Approximate values from a learned model for materials that may not exist (not first-principles results).

C₂₂H₁₆Ca₂N₆O₈ [P1̄] by ML-r²SCAN+rVV10 -> energy of formation -0.5 eV per atom
Cs3Bi2Br9 [P-3m1], Pb on Bi's site by ML-r²SCAN+rVV10 with HSE06 band edges (remark: further charges may be stable) -> transition level above valence band (0/-1) 1.0 eV
Mg₈Mn₃O₁₁ [R3̄m], Hᵢ defect by ML-DD-RSH-CAM (remark: further charges may be stable) -> transition level above valence band (+1/0) 4.0 eV
Ru₄ZrSiB₂ [I4/mcm], (211) face by ML-DFT (r2SCAN) -> work function 4.4 eV
CsAs2Se3 [Pnma], H on Se's site by ML-hybrid DFT (HSE06) (remark: further charges may be stable) -> transition level above valence band (+1/0) 1.1 eV
Sr3La2PuN6 [C2/m] by ML-DFT (r2SCAN) -> predicted band gap 0.4 eV
(P₂O)(TeO₂F₂)₂ [P1], (010) face by ML-r²SCAN+rVV10 -> surface energy 0.2 J/m²
RaCaBe₂O₄ [P3̄], (011̄2) face by an ML model of the study of adsorption in HSE06+D4 (starting from r²SCAN's structures) -> adsorption energy of H by HSE06+D4 0.6 eV
InLaO₃ [Pnma] by ML-DFT (r2SCAN) -> electronic permittivity 4.5
amorphous Zr₀.₅₂Cu₀.₂₆Al₀.₂₂ by ML-DFT (r2SCAN) (remark: a learned potential made the glass) -> formation energy -0.2 eV/atom
Rh3Sn4 [Pnma] by ML-DFT (r2SCAN) -> energy of formation -0.4 eV per atom
ZrGa₂–4H-SiC(0001̄) interface by ML-r²SCAN with HSE06 band edges (remark: this method failed a lab check) -> electron barrier 1.6 eV
CaBi₂SiO₆ [Pnma] by ML-DFT (r2SCAN) -> bulk modulus 66 GPa
TiMn₂Al₁₂CoAu₁₅ [P2₁/m] by ML-DFT (r2SCAN) -> energy of formation -0.4 eV per atom
amorphous boron magnesium silicon oxynitride (Mg/(B+Mg+Si) = 0.26, Si/(B+Mg+Si) = 0.14, N/(N+O) = 0.5) by ML-r²SCAN+rVV10 (remark: a learned potential made the glass) -> density 2.4 g/cm³
In–SiGe(110) interface by ML-r²SCAN with HSE06 band edges (remark: this method failed a lab check) -> electron barrier 0.9 eV
La₈MgCo₄ [C2/m], (311̄) face by ML-r²SCAN+rVV10 -> work function 2.8 eV
HfPd₃–SiGe(110) interface by ML-DFT (r2SCAN) -> interface energy 0.9 J/m²
ThNI [P4/nmm], Mn(Th) defect by ML-r²SCAN+rVV10 with HSE06 band edges (remark: further charges may be stable) -> transition level above valence band (+1/0) 0.4 eV
LuZn₁₁CrTc₆Ir₃ [P6̄c2] by ML-DFT (r2SCAN) -> energy of formation -0.1 eV per atom
Mg₃₂O₁₆TeS₁₅ [I4̄] by ML-r²SCANh -> energy of formation -2.2 eV per atom
lithium in aluminum at 500 K by ML-DFT (r2SCAN) -> free energy of segregation to grain boundaries -0.2 eV
Zn₂GaNbN₄ [P1̄] by ML-hybrid DFT (HSE06) -> predicted band gap 3.2 eV
K₄BeO₃ [P1̄] by ML-DFT (r2SCAN) -> energy of formation -1.7 eV per atom